Estimates for ideal, clean interfaces

* Im-3m Fe(100) on I-4 ZnIn2Se4(100): ML-predicted r²SCAN+rVV10 (remark: this method failed a lab check: work of separation) separation work 1.39 J/m2
* Ce(001)/anti-anatase-type Mo$_2$N(101) interface: ML-predicted r²SCAN+rVV10 (remark: this method has passed no lab check, and failed one on pairs that react) ideal work of separation (W$_{sep}$) 3.84 J/m2
* monoclinic Nb$_2$O$_5$(100)/trigonal GeO$_2$(10$\bar{1}$0) junction: ML-predicted r²SCAN+rVV10 separation work 2.69 J/m2
* bcc Mo(111)/hexagonal Sc$_5$Si$_3$(0001) junction: ML-predicted r²SCAN+rVV10 separation work 4.24 J/m2